{"compound": "amorphous B52Hf48 oxide", "method": "ML-r2SCAN+rVV10", "remark": "a learned potential made the glass", "formation energy per atom (E_form) [eV atom⁻¹]": -3.2}
{"compound": "non-crystalline hafnium aluminum lanthanum oxide (Al/(Hf+Al+La) = 0.41, La/(Hf+Al+La) = 0.13)", "method": "ML-r2SCAN+rVV10", "remark": "a learned potential made the glass", "formation energy per atom (E_form) [eV atom⁻¹]": -3.6}
{"compound": "amorphous Ge50Hf32Zr18 oxide", "method": "ML-r2SCAN+rVV10", "remark": "a learned potential made the glass", "formation energy per atom (E_form) [eV atom⁻¹]": -2.7}
{"compound": "a-Sr-Mo (39 at.% Mo, balance Sr, 2.216 g/cc)", "method": "ML-r2SCAN+rVV10", "remark": "a learned potential made the glass", "formation energy per atom (E_form) [eV atom⁻¹]": 0.3}
{"compound": "amorphous As23Sb39Se38", "method": "ML-r2SCAN+rVV10", "remark": "a learned potential made the glass", "formation energy per atom (E_form) [eV atom⁻¹]": 0.0}
{"compound": "amorphous Zr58Si15Hf14Sc13 oxide", "method": "ML-r2SCAN+rVV10", "remark": "a learned potential made the glass", "formation energy per atom (E_form) [eV atom⁻¹]": -3.6}
{"compound": "a-Co-Mo-Si (37 at.% Mo and 4 at.% Si, balance Co)", "method": "ML-r2SCAN", "remark": "a learned potential made the glass", "formation energy per atom (E_form) [eV atom⁻¹]": 0.2}
{"compound": "non-crystalline Se-Te-Zn-Sb (29 at.% Te, 19 at.% Zn and 8 at.% Sb, balance Se)", "method": "ML-r2SCAN+rVV10", "remark": "a learned potential made the glass", "formation energy per atom (E_form) [eV atom⁻¹]": -0.2}